Rough figures, taken from calculations and perturbed at random

1. wurtzite AlN, Si in place of one Al atom: approximate HSE06 E_C − ε(+1/-1) 0.29 eV
2. sapphire (Al2O3), Zn on the Al sublattice and Zn on the Al sublattice on neighbouring sites: approximate HSE06 ε(+1/0) measured down from the conduction band edge 8.25 eV
3. HfZrO4 (Pc), tungsten replacing a hafnium atom beside a silicon atom occupying a hafnium site, an ordered alloy: approximate HSE06 +1/0 transition level relative to the CBM (downward) 2.06 eV
4. 4H-SiC, one As atom in place of a host Si atom with the F_C substitutional defect as its nearest neighbour: approximate HSE06 +2/+1 level below the conduction band minimum 0.99 eV
5. HfO2 (Pca21), nearest-neighbor pair of a Hf vacancy and Ti in place of one Hf atom: approximate HSE06 (remark: Ti_Hf–v_Hf(-4) may not be converged; Ti_Hf–v_Hf(-5) may not be converged; Ti_Hf–v_Hf can rearrange into a lower defect) E_C − ε(-4/-5) 1.35 eV
6. monoclinic ZrO2, complex of tantalum on the zirconium site and an oxygen atom at an interstitial site: approximate HSE06 (remark: Ta_Zr–O_i(+1) is lower with its parts further apart) +1/-1 thermodynamic level below the CBM 2.95 eV
7. fluorite CaF2, Na on Ca's site next to Na on Ca's site: approximate HSE06 depth of the 0/-1 level below the CBM 8.69 eV
8. 2H-MoS2 (P63/mmc), extra H atom between lattice sites with F substituting for S as its nearest neighbour: approximate HSE06 0/-1 transition level relative to the CBM (downward) 0.74 eV